Machine-learning estimates, not calculations

{"formula": "CsH(100)/BaO(100)", "xc": "ML-predicted r2SCAN+rVV10", "interfacial work of separation [J m⁻²]": 0.24}
{"formula": "Ru(0001)/CsHgF3(100)", "xc": "ML-predicted r2SCAN+rVV10", "remark": "this method failed a lab check: work of separation", "interfacial work of separation [J m⁻²]": 2.01}
{"formula": "Co(0001) on TaSi2(11−21) (C40 structure)", "xc": "ML-predicted r2SCAN+rVV10", "remark": "this method has passed no lab check, and failed one on pairs that react", "interfacial work of separation [J m⁻²]": 4.22}
{"formula": "TmAu(100)/Ti2O(01-11)", "xc": "ML-predicted r2SCAN+rVV10", "interfacial work of separation [J m⁻²]": 2.77}
{"formula": "Sc(0001)–TiSi2(001) (C49 structure) interface", "xc": "ML-predicted r2SCAN+rVV10", "remark": "this method has passed no lab check, and failed one on pairs that react", "interfacial work of separation [J m⁻²]": 3.53}
{"formula": "SnSe2(0001)/CaMoO4(101)", "xc": "ML-predicted r2SCAN+rVV10", "interfacial work of separation [J m⁻²]": 0.32}
{"formula": "CuAl(001)/Ir2P(100)", "xc": "ML-predicted r2SCAN+rVV10", "interfacial work of separation [J m⁻²]": 5.85}
{"formula": "Nb2C(100)/AlB2(10-12)", "xc": "ML-predicted r2SCAN+rVV10", "interfacial work of separation [J m⁻²]": 3.66}
{"formula": "Li(110) on TaN(10−11) (ε-TaN structure)", "xc": "ML-predicted r2SCAN+rVV10", "remark": "this method has passed no lab check, and failed one on pairs that react", "interfacial work of separation [J m⁻²]": 2.32}
{"formula": "I-4 Ni3P(110) on Pnma YF3(010)", "xc": "ML-predicted r2SCAN+rVV10", "remark": "this method failed a lab check: work of separation", "interfacial work of separation [J m⁻²]": 0.4}
{"formula": "P6/mmm ThNi2(10-11) on Pm-3m HoHg(100)", "xc": "ML-predicted r2SCAN+rVV10", "interfacial work of separation [J m⁻²]": 2.85}
{"formula": "P6222 NbSi2(10-10) on P-421m BaS3(001)", "xc": "ML-predicted r2SCAN+rVV10", "remark": "this method failed a lab check: work of separation", "interfacial work of separation [J m⁻²]": 2.36}